Machine-learning estimates, not calculations

Crystal & Space group & Case & Theory & Remark & Result \\
\hline
θ-Al2O3 & - & complex of chlorine at an oxygen site and strontium on the aluminum site & ML-HSE06 & shallow levels aren't counted & transition level above valence band (+2/+1) 0.37 eV \\
orthorhombic Si2N2O & - & Ca on Si's site next to P on O's site & surrogate HSE06 & shallow levels aren't counted & +1/0 charge-state transition energy above the VBM 2.08 eV \\
monoclinic HfO2 & - & single Mg atom replacing Hf with one Be atom in place of a host Hf atom as its nearest neighbour & ML-predicted HSE06 & - & binding energy with pair and constituents neutral 1.46 eV \\
bixbyite Y2O3 & - & Al on Y's site next to interstitial Cu & ML-HSE06 & shallow levels aren't counted & +3/+2 level, VBM-referenced 0.62 eV \\
zinc-blende AlAs & - & La on Al's site next to Nb on Al's site & surrogate HSE06 & shallow levels aren't counted & position of the +1/0 level above the VBM 1.14 eV \\
β-Si3N4 & - & Br on N's site next to Nb on Si's site & surrogate HSE06 & shallow levels aren't counted & -1/-2 ionization level above the VBM 5.35 eV \\
wurtzite AlN & - & nearest-neighbour configuration of the C_N substitutional defect and the Sn-on-Al substitution & ML-predicted HSE06 & shallow levels aren't counted & transition level above valence band (+4/+1) 0.05 eV \\
zinc-blende GaAs & - & Al on Ga's site next to W on Ga's site & ML-predicted HSE06 & - & association energy for Al_Ga(0) + W_Ga(+2) → Al_Ga–W_Ga(+2) -0.03 eV \\
tetragonal SrTiO3 & I4/mcm & W atom occupying a Sr site next to a vacancy on the Ti site & ML-estimated HSE06 & - & fixed-charge binding energy for W_Sr(+1) + v_Ti(-4) → W_Sr–v_Ti(-3) 0.49 eV \\
MgO & Fm-3m & fluorine replacing an oxygen atom paired with substitutional oxygen on the magnesium sublattice & ML-predicted HSE06 & shallow levels aren't counted & +3/+2 charge-state transition energy above the VBM 1.57 eV \\
zinc-blende InP & - & Hf on In's site next to Ta on In's site & ML-HSE06 & shallow levels aren't counted & +3/+2 level relative to the VBM 0.67 eV \\
ceria (CeO2) & Fm-3m & In on Ce's site next to interstitial vanadium (V, which isn't a vacancy) & estimated HSE06 & - & E_b for neutral defects (energy released on pairing) 3.27 eV \\
zinc-blende SiGe & F-43m & Al on Ge's site next to interstitial N, an ordered alloy & surrogate HSE06 & - & Fermi-level-dependent binding energy at the conduction band's bottom -0.05 eV \\
ZrSiO4 & - & In interstitial in charge state +1, zircon-type & estimated HSE06 & - & long-range migration barrier 0.2 eV \\
hexagonal La2O3 & P-3m1 & one C atom in place of a host La atom next to I at a site normally held by O & ML-estimated HSE06 & shallow levels aren't counted & -2/-3 ionization level above the VBM 4.18 eV \\
wurtzite ZnO & - & Nb at a site normally held by Zn next to a vacancy left by a missing O atom & estimated HSE06 & - & binding energy (positive if they attract) (between neutral defects) 0.16 eV \\